Machine-learning estimates, not calculations

Compound	Functional	Remark	Work of separation [J/m²]
I4/mcm Cr5B3(001) on Fm-3m RbF(100)	ML-predicted r2SCAN+rVV10	this method failed a lab check: work of separation	0.43
ZrH2(112)/tetragonal MoO2(001) junction	ML-predicted r2SCAN+rVV10	-	3.01
Fe(110)/TmIn3(100) junction	ML-predicted r2SCAN+rVV10	-	2.45
P21/m Ir4Si5(001) on Cmcm Hf3AlN(001)	ML-predicted r2SCAN+rVV10	-	3.48
PtSe2(0001)/FePt(001) junction	ML-predicted r2SCAN+rVV10	-	2.06
ThP(100)/AuSn4(010) junction	ML-predicted r2SCAN+rVV10	-	1.23
tetragonal YSi2(001)/Ni3P(100) junction	ML-predicted r2SCAN+rVV10	-	3.18
Zr(0001) on BaF2(110) (fluorite structure)	ML-predicted r2SCAN+rVV10	this method failed a lab check: a work of adhesion's change between two substrates	0.93
SnSe(010) [Cmcm]/Ag2O(100) junction	ML-predicted r2SCAN+rVV10	-	1.37
HfIr3(111)/CdAs2(100) junction	ML-predicted r2SCAN+rVV10	this method failed a lab check: work of separation	2.26
C2/c NdNbO4(22-1) on Fm-3m Mg2Si(111)	ML-predicted r2SCAN+rVV10	-	0.99
CrO2(101)/Rh(111) junction	ML-predicted r2SCAN+rVV10	-	2.47
HfW2(100)/Rb2Se3(010) junction	ML-predicted r2SCAN+rVV10	this method failed a lab check: work of separation	2.34
Ce(111) deposited on B-terminated ReB2(0001) (rhenium diboride type)	ML-predicted r2SCAN+rVV10	this method has passed no lab check, and failed one on pairs that react	3.74
LaRu2(110)/Pt(110) junction	ML-predicted r2SCAN+rVV10	-	5.06
Ba3As14(010)/RbBr(100) junction	ML-predicted r2SCAN+rVV10	-	0.18
Bi(01-15)/YOF(01-12) junction	ML-predicted r2SCAN+rVV10	this method failed a lab check: work of separation	0.3
Y(0001) deposited on ZrO2(100) (polar orthorhombic hafnia structure)	ML-predicted r2SCAN+rVV10	this method failed a lab check: a work of adhesion's change between two substrates	2.48
Ar(110)/cubic ZnS(110) junction	ML-predicted r2SCAN+rVV10	-	0.17
Cmcm ScGe(111) on P63/mmc V2AlC(0001)	ML-predicted r2SCAN+rVV10	-	3.7
AlTaO4(010)/PrBr3(11-20) junction	ML-predicted r2SCAN+rVV10	-	0.25
CuAu3(110)/tetragonal GeO2(110) junction	ML-predicted r2SCAN+rVV10	this method failed a lab check: work of separation	1.1
Ir(111) deposited on SrSnO3(001) (orthorhombic perovskite type)	ML-predicted r2SCAN+rVV10	this method failed a lab check: a work of adhesion's change between two substrates	1.86
R-3m Bi(0001) on Fd-3m Ti2C(111)	ML-predicted r2SCAN+rVV10	-	2.15
I4/mcm W2B(211) on P4/mmm BaNb4O6(100)	ML-predicted r2SCAN+rVV10	-	3.73
trigonal SiO2(10-10)/Li2O(111) junction	ML-predicted r2SCAN+rVV10	-	2.45
P-421c Pd4Se(110) on F-43m AlP(110)	ML-predicted r2SCAN+rVV10	this method failed a lab check: work of separation	2.58
I4/mmm TiAl3(101) on P6/mmm TaB2(0001)	ML-predicted r2SCAN+rVV10	-	4.11
Cu(111)/V2GaC(10-10) junction	ML-predicted r2SCAN+rVV10	-	1.94
Hf2Ge(112)/TmTl(111) junction	ML-predicted r2SCAN+rVV10	-	2.95
P-3m1 SrZn2P2(0001) on I4/mmm Sr4P2O(001)	ML-predicted r2SCAN+rVV10	-	1.23
F-43m BP(111)B on F-43m GaN(111)A	ML-predicted r2SCAN+rVV10	-	4.86